# A fitted model's guesses for materials that may not exist (not calculations)

formula & space group & theory & cohesive energy [eV/atom] \\
\hline
MnAl5Ni5GePt2 & #5 & ML-r2SCAN meta-GGA & 4.84 \\